Surrogate-model predictions for real and hypothetical materials (not simulated directly).

* Bi$_3$Zr$_5$As (space group P6$_3$/mcm): ML-r²SCAN bulk resistivity at room temperature 93 μΩ cm
* Dy$_3$V$_8$Si$_2$Sn$_3$P$_{12}$ (space group R$\bar{3}$m): ML-PBEsol bulk resistivity at room temperature 72 μΩ cm
* Hf3B (space group P-3m1): ML-r²SCAN bulk resistivity at room temperature 73 μΩ cm
* W$_3$Mo$_6$CuCo$_2$ (space group P2/m): ML-r²SCAN bulk resistivity at room temperature 36.5 μΩ cm
* La$_3$RbGe$_4$Sb$_2$Se$_2$ (space group P4/nmm): ML-r²SCAN bulk resistivity at room temperature 34.8 μΩ cm
* MgPd (space group P4/mmm): ML-PBEsol bulk resistivity at room temperature 3.53 μΩ cm
* Sc$_3$Mg$_4$S$_8$ (space group C2/m): ML-PBEsol with spin–orbit coupling bulk resistivity at room temperature 35.4 μΩ cm
* Pt$_2$YB$_2$C (space group R$\bar{3}$m): ML-PBEsol bulk resistivity at room temperature 38.9 μΩ cm